Neural-network predictions for materials that may not exist (not simulated directly):

1. Ba2As6O11 (P1, triclinic): ML-DFT (r2SCAN) Poisson's ratio σ 0.257
2. Bi2OTe2 (P4/nmm, tetragonal), (0 0 1) slab: ML-r²SCAN+rVV10 predicted surface gap 0.49 eV